Surrogate-model predictions

formula & space group & system & theory & remark & result \\
\hline
Si & - & interstitial N (Nᵢ) diffusion, net charge 0 & ML-estimated DFT (r2SCAN) & - & migration barrier 1 eV \\
CdTe & - & Hᵢ-Be_Cd pair & ML-predicted hybrid DFT (HSE06) & shallow levels aren't counted & ε(-/+) − E_v 1.33 eV \\
GaAs & - & Oᵢ-Si_As pair & surrogate hybrid DFT (HSE06) & - & E_b for (Si_As-Oᵢ)′ from Si_As′ + Oᵢ× (positive = bound) 0.37 eV \\
HfZrO4 & Pc & Na on Zr's site next to interstitial H, an ordered alloy & surrogate hybrid DFT (HSE06) & - & E_b for Fermi level at the host's own trapped hole's level (positive = bound) 0.37 eV \\
2H-WS₂ & P6₃/mmc & Te_S-Si_W pair & ML-hybrid DFT (HSE06) & - & E_b for (Si_W-Te_S)′′ from Si_W′′ + Te_S× (positive = bound) 0.21 eV \\
4H-SiC & P63mc & Ag on C's site next to N on Si's site & surrogate hybrid DFT (HSE06) & shallow levels aren't counted & E_c − ε(-/0) 1.51 eV \\
2H-WSe₂ & P6₃/mmc & Hᵢ-S_Se pair & surrogate hybrid DFT (HSE06) & - & E_b for (S_Se-Hᵢ)× from S_Se× + Hᵢ× (positive = bound) 0.06 eV \\
AlN & - & O_N-O_N pair & estimated hybrid DFT (HSE06) & shallow levels aren't counted & ε(0/2+) − E_v 4.26 eV \\
GeO₂ & P3₁21 & interstitial C (Cᵢ) diffusion, α-quartz, doubly negative & ML-DFT (r2SCAN) & - & migration barrier 1.95 eV \\
CaF₂ & Fm3̄m & Ga_Ca-Be_Ca pair & surrogate hybrid DFT (HSE06) & - & E_b for neutral pair from neutral constituents (positive = bound) 0.58 eV \\
alpha-quartz SiO2 & P3221 & As on O's site next to a vacancy of Si & surrogate hybrid DFT (HSE06) & shallow levels aren't counted & ε(3-/-) − E_v 6 eV \\
C & Fd3̄m & Liᵢ-Ge_C pair & surrogate hybrid DFT (HSE06) & - & E_b for neutral pair from neutral constituents (positive = bound) 0.67 eV \\
TaC & Fm-3m & F migration by the interstitial mechanism, rock-salt & ML-DFT (r2SCAN) & - & migration barrier 1.28 eV \\
bixbyite In₂O₃ & Ia3̄ & As_In-Al_In pair & estimated hybrid DFT (HSE06) & - & E_b for (Al_In-As_In)× from Al_In× + As_In× (positive = bound) 0.13 eV \\
TaN & P-6m2 & Ru migration by the vacancy mechanism, WC-type, on N's site, paired with a vacancy of N & estimated DFT (r2SCAN) & - & migration barrier 5 eV \\
h-BN & - & Vac_N-W_B pair & ML-estimated hybrid DFT (HSE06) & - & E_b for (W_B-Vac_N)′ from W_B× + Vac_N′ (positive = bound) 4.9 eV \\
wurtzite GaN & P63mc & O on N's site next to Y on Ga's site & estimated hybrid DFT (HSE06) & - & E_b for Fermi level in the middle of the gap (positive = bound) 0.45 eV \\
ferroelectric orthorhombic HfO₂ & - & Ti_Hf-Nb_Hf pair & ML-hybrid DFT (HSE06) & shallow levels aren't counted & E_c − ε(5-/4-) 0.07 eV \\
monoclinic ZrO₂ & - & Hᵢ-P_Zr pair & estimated hybrid DFT (HSE06) & - & E_b for Fermi level at the host's own trapped hole's level (positive = bound) 0.29 eV \\
bixbyite Sc₂O₃ & - & Fe_Sc-Cl_O pair & estimated hybrid DFT (HSE06) & shallow levels aren't counted & E_c − ε(0/+) 2.92 eV \\
rutile TiO2 & P42/mnm & interstitial F next to interstitial vanadium (V, which isn't a vacancy) & estimated hybrid DFT (HSE06) & - & E_b for neutral pair from neutral constituents (positive = bound) 2.6 eV \\
HfSiO₄ & I4₁/amd & W_Hf-Sn_Si pair & estimated hybrid DFT (HSE06) & - & E_b for (Sn_Si-W_Hf)•• from Sn_Si× + W_Hf•• (positive = bound) 0.21 eV \\
α-Al₂O₃ & R3̄c & Naᵢ-Kᵢ pair & ML-predicted hybrid DFT (HSE06) & - & E_b for neutral pair from neutral constituents (positive = bound) 2.07 eV \\
rhombohedral LaAlO₃ & R3̄c & Coᵢ-Zn_Al pair & surrogate hybrid DFT (HSE06) & - & E_b for (Zn_Al-Coᵢ)•• from Zn_Al′ + Coᵢ••• (positive = bound) 0.98 eV \\